These calculated values have been blurred a little, so none is exact

α-Al2O3, Ca_Al-Ge_Al complex by approximate HSE06 => transition level above valence band (+1/0) 0.34 eV
wurtzite AlN (space group P63mc), C_N-Ge_Al complex by approximate HSE06 => transition level above valence band (0/-2) 5.45 eV
wurtzite GaN, complex of a Fe_Ga substitution and a Li_Ga substitution by approximate HSE06 => +1/0 level relative to the VBM 0 eV